Estimates for ideal, clean interfaces

## Fd-3m Ag2MoO4(111) on R3m MoS2(0001)
estimated r2SCAN+rVV10 results
work of separation: 0.48 J/m²

## Fm-3m CoSi2(111) on Pm-3m TmIn3(111)
estimated r2SCAN+rVV10 results
work of separation: 2.28 J/m²

## PdCu3(100) (Pm-3m) on PtP2(100) (Pa-3)
estimated r2SCAN+rVV10 results
remark: this method failed a lab check: work of separation
work of separation: 2.86 J/m²

## Ag(111) (Fm-3m) on NdMg2(110) (Fd-3m)
estimated r2SCAN+rVV10 results
work of separation: 1.9 J/m²

## P-4m2 CdZnTe2(100) [zincblende (110)] on Cc Cu2SnS3(010)
estimated r2SCAN+rVV10 results
work of separation: 0.46 J/m²

## SrAg5(10-10) (P6/mmm) on BaHCl(001) (P4/nmm)
estimated r2SCAN+rVV10 results
remark: this method failed a lab check: work of separation
work of separation: 0.47 J/m²

## Mo5Si3(110) (I4/mcm) on Mo5Ge3(110) (I4/mcm)
estimated r2SCAN+rVV10 results
work of separation: 5.4 J/m²

## Ru2Si(001) (Pnma) on Ac(111) (Fm-3m)
estimated r2SCAN+rVV10 results
work of separation: 3.28 J/m²

## Sr2Ru3O10(100) (C2/m) on TaS2(0001) (P6_3/mmc)
estimated r2SCAN+rVV10 results
work of separation: 0.51 J/m²

## Mo(111) (Im-3m) on Nd2O3(0001) (P-3m1)
estimated r2SCAN+rVV10 results
remark: this method failed a lab check: work of separation
work of separation: 1.72 J/m²

## Pm-3m CoAl(110) on I4/mcm Mo5Si3(110)
estimated r2SCAN+rVV10 results
work of separation: 4.01 J/m²

## Ta2AlC(0001) (P6_3/mmc) on TiB2(10-11) (P6/mmm)
estimated r2SCAN+rVV10 results
work of separation: 4.99 J/m²

## P3112 V6C5(0001) on R-3m Bi4Se3(0001)
estimated r2SCAN+rVV10 results
work of separation: 1.61 J/m²

## LaMg3(111) (Fm-3m) on YB12(111) (Fm-3m)
estimated r2SCAN+rVV10 results
work of separation: 3.96 J/m²

## YCu5(11-21) (P6/mmm) on Dy(10-10) (P6_3/mmc)
estimated r2SCAN+rVV10 results
work of separation: 2.77 J/m²

## Ti2AlC(0001) (P6_3/mmc) on NaCl(110) (Fm-3m)
estimated r2SCAN+rVV10 results
remark: this method failed a lab check: work of separation
work of separation: 0.9 J/m²

## LaGaO3(100) (Pnma) on GeSe(001) (Pnma)
estimated r2SCAN+rVV10 results
work of separation: 0.41 J/m²

## AgMg(110) on MoSi2(001) (molybdenum disilicide structure)
estimated r2SCAN+rVV10 results
remark: this method has passed no lab check, and failed one on pairs that react
work of separation: 2.16 J/m²

## CuAu(101)–zinc blende-structured BN(110) interface
estimated r2SCAN+rVV10 results
remark: this method failed its lab check
work of separation: 1.01 J/m²

## Pca21 CoAsS(010) on P21/c Ca3WO6(001)
estimated r2SCAN+rVV10 results
work of separation: 1.03 J/m²

## ScGe(001) (Cmcm) on BaNb4O6(100) (P4/mmm)
estimated r2SCAN+rVV10 results
work of separation: 2.1 J/m²

## CuPd(110)–Sn-ended SrSnO3(010) interface
estimated r2SCAN+rVV10 results
remark: this method failed a lab check: a work of adhesion's change between two substrates
work of separation: 1.76 J/m²

## Ni2Ge(100) (Pnma) on TiAl3(112) (I4/mmm)
estimated r2SCAN+rVV10 results
work of separation: 3.16 J/m²

## ZrRu(111) (Pm-3m) on Ag2BaGeS4(100) (I-42m)
estimated r2SCAN+rVV10 results
remark: this method failed a lab check: work of separation
work of separation: 2.46 J/m²